TiAl (101) coating on Sr-terminated SrMoO3 (001)
functional: ML-r2SCAN+rVV10
remark: this method failed a lab check
interface separation energy: 1.40 J/m2

Hf3GeO8 (I-42m), (001) surface, from the bulk band edges
functional: ML-r2SCAN+rVV10
ionization potential: 8.10 eV

monolayer GaTe on Ta2Se
functional: ML-r2SCAN+rVV10
unrelaxed W_sep: 0.27 J/m2

Rh (001) coating on N-terminated Ta2N (11−21)
functional: ML-r2SCAN+rVV10
remark: this method failed a lab check
interface separation energy: 3.79 J/m2

In0.1875Al0.125Ga0.6875As/InxAl1−xP (x = 0.6875) grown on In0.1875Al0.8125As(001)
functional: ML-HSE06+SOC
remark: this method failed a lab check
electron barrier from In0.1875Al0.125Ga0.6875As into In0.6875Al0.3125P: 0.42 eV

CeZnSn2 (110) (#123)
functional: ML-r2SCAN
workfunction: 3.72 eV

IrRh on amorphous ZrO2
functional: ML-r2SCAN
remark: a learned potential made the glass; this method failed a lab check
WF_eff: 4.81 eV

PtGa2Sn2 (#139)
functional: ML-r2SCAN
average linear thermal expansion coefficient at 300 K: 16.3 10⁻⁶/K

BaAl2Si2 (#164), neutral Ba vacancy, at the Ba-rich extreme
functional: ML-r2SCAN
energy of formation: 3.45 eV

Tm2Ni2Al (Immm)
functional: ML-r2SCAN
remark: 4f levels left out
predicted bandgap: 0.00 eV

HgxZn1−xTe (x = 0.6875)/ZnxCd1−xTe (x = 0.3125) grown on CdTe(001)
functional: ML-HSE06+SOC
remark: this method failed a lab check
hole barrier from Hg0.6875Zn0.3125Te into Zn0.3125Cd0.6875Te: 0.33 eV

ZrW2–GaN (10-10) interface
functional: ML-r2SCAN with HSE06 band edges
remark: this method failed a lab check
Schottky barrier Φ_n: 0.73 eV